Output of a DFT surrogate.

When the crystalline Ti$_3$ScC$_4$–a-SiO$_2$ interface is calculated with ML-r²SCAN (remark: a learned potential made the glass), the unrelaxed interfacial separation energy per unit area is 2.85 J/m^2.
When the Co$_3$Fe–a-HfSiO$_4$ interface is calculated with ML-r²SCAN (remark: a learned potential made the glass), the unrelaxed interfacial separation energy per unit area is 1.26 J/m^2.
When the Pt$_3$Ta–a-Al$_2$O$_3$ interface, with 7 O/nm² at the interface is calculated with ML-r²SCAN (remark: a learned potential made the glass), the unrelaxed interfacial separation energy per unit area is 2.63 J/m^2.
We ran ML-r²SCAN on the Mo$_3$Nb–a-Al$_2$O$_3$ interface (remark: a learned potential made the glass) and found that its unrelaxed interfacial separation energy per unit area is 2.42 J/m^2.
When crystalline Ta3WN4 on amorphous Al2O3 is calculated with ML-r²SCAN (remark: a learned potential made the glass), the unrelaxed interfacial separation energy per unit area is 1.09 J/m^2.
When the Sr$_3$Ir–a-ZrO$_2$ interface, with 7 O/nm² at the interface is calculated with ML-r²SCAN (remark: a learned potential made the glass), the unrelaxed interfacial separation energy per unit area is 2.93 J/m^2.
We ran ML-r²SCAN on the NiW–a-HfO$_2$ interface (remark: a learned potential made the glass) and found that its unrelaxed interfacial separation energy per unit area is 2.43 J/m^2.
We ran ML-r²SCAN on the crystalline NbTa–a-Al$_2$O$_3$ interface, with 2 O/nm² at the interface (remark: a learned potential made the glass) and found that its unrelaxed interfacial separation energy per unit area is 2.67 J/m^2.
When the crystalline Ag$_3$Ti–a-HfO$_2$ interface is calculated with ML-r²SCAN (remark: a learned potential made the glass), the unrelaxed interfacial separation energy per unit area is 2.25 J/m^2.
When the Tc$_3$Mo–a-SiO$_2$ interface is calculated with ML-r²SCAN (remark: a learned potential made the glass), the unrelaxed interfacial separation energy per unit area is 1.55 J/m^2.
We ran ML-r²SCAN on Cr3Ti on amorphous HfO2 (remark: a learned potential made the glass) and found that its unrelaxed interfacial separation energy per unit area is 3.42 J/m^2.
When the AgTa–a-Al$_2$O$_3$ interface is calculated with ML-r²SCAN (remark: a learned potential made the glass), the unrelaxed interfacial separation energy per unit area is 0.81 J/m^2.
We ran ML-r²SCAN on WZn on amorphous HfSiO4 with 7 O/nm² between them (remark: a learned potential made the glass) and found that its unrelaxed interfacial separation energy per unit area is 1.68 J/m^2.
We ran ML-r²SCAN on the Ru$_3$In–a-SiO$_2$ interface (remark: a learned potential made the glass) and found that its unrelaxed interfacial separation energy per unit area is 0.27 J/m^2.
When the AgZr–a-SiO$_2$ interface is calculated with ML-r²SCAN (remark: a learned potential made the glass), the unrelaxed interfacial separation energy per unit area is 0.76 J/m^2.
When W3Tc on amorphous Al2O3 is calculated with ML-r²SCAN (remark: a learned potential made the glass), the unrelaxed interfacial separation energy per unit area is 2.42 J/m^2.
We ran ML-r²SCAN on the Fe$_3$Ca–a-ZrO$_2$ interface (remark: a learned potential made the glass) and found that its unrelaxed interfacial separation energy per unit area is 2.76 J/m^2.
We ran ML-r²SCAN on the GaNb–a-SiO$_2$ interface (remark: a learned potential made the glass) and found that its unrelaxed interfacial separation energy per unit area is 0.35 J/m^2.
We ran ML-r²SCAN on crystalline V on amorphous HfSiO4 (remark: a learned potential made the glass) and found that its unrelaxed interfacial separation energy per unit area is 2.82 J/m^2.
When the largely disordered MoTl–a-HfO$_2$ interface is calculated with ML-r²SCAN (remark: a learned potential made the glass), the unrelaxed interfacial separation energy per unit area is 0.85 J/m^2.
We ran ML-r²SCAN on the crystalline Ru$_3$Tc–a-ZrO$_2$ interface (remark: a learned potential made the glass) and found that its unrelaxed interfacial separation energy per unit area is 1.92 J/m^2.
We ran ML-r²SCAN on La on amorphous ZrO2 (remark: a learned potential made the glass) and found that its unrelaxed interfacial separation energy per unit area is 3.85 J/m^2.
When the crystalline Au$_3$Ni–a-HfO$_2$ interface, with 7 O/nm² at the interface is calculated with ML-r²SCAN (remark: a learned potential made the glass), the unrelaxed interfacial separation energy per unit area is 2.49 J/m^2.
We ran ML-r²SCAN on Ni3Pt on amorphous ZrO2 (remark: a learned potential made the glass) and found that its unrelaxed interfacial separation energy per unit area is 1.90 J/m^2.
We ran ML-r²SCAN on crystalline Hf3Al on amorphous HfO2 (remark: a learned potential made the glass) and found that its unrelaxed interfacial separation energy per unit area is 3.86 J/m^2.
We ran ML-r²SCAN on the C$_3$Al–a-HfO$_2$ interface (remark: a learned potential made the glass) and found that its unrelaxed interfacial separation energy per unit area is 2.41 J/m^2.
We ran ML-r²SCAN on the Ba$_3$Sr–a-SiO$_2$ interface (remark: a learned potential made the glass) and found that its unrelaxed interfacial separation energy per unit area is 3.12 J/m^2.
When the largely disordered Tl$_3$Be–a-ZrO$_2$ interface, with 7 O/nm² at the interface is calculated with ML-r²SCAN (remark: a learned potential made the glass), the unrelaxed interfacial separation energy per unit area is 3.11 J/m^2.
When the crystalline MoZrN$_2$–a-Al$_2$O$_3$ interface is calculated with ML-r²SCAN (remark: a learned potential made the glass), the unrelaxed interfacial separation energy per unit area is 1.90 J/m^2.
When the W$_3$Pb–a-Al$_2$O$_3$ interface is calculated with ML-r²SCAN (remark: a learned potential made the glass), the unrelaxed interfacial separation energy per unit area is 0.39 J/m^2.
We ran ML-r²SCAN on the Cr$_3$Ti–a-Al$_2$O$_3$ interface (remark: a learned potential made the glass) and found that its unrelaxed interfacial separation energy per unit area is 3.02 J/m^2.
When the Ti$_3$Zr–a-Al$_2$O$_3$ interface is calculated with ML-r²SCAN (remark: a learned potential made the glass), the unrelaxed interfacial separation energy per unit area is 4.03 J/m^2.